| Compound | Functional | Remark | Conduction-band edge of BaHf$_{0.25}$Ti$_{0.75}$O$_3$ above that of Ba$_{0.5}$Ca$_{0.5}$Zr$_{0.75}$Sn$_{0.25}$O$_3$ [eV] |
|---|---|---|---|
| Ba$_{0.5}$Ca$_{0.5}$Zr$_{0.75}$Sn$_{0.25}$O$_3$/BaTi$_{0.75}$Hf$_{0.25}$O$_3$ heterojunction grown on LaScO$_3$(001) | an ML model of a dielectric-dependent hybrid + spin-orbit coupling | this method failed a lab check | -2.02 |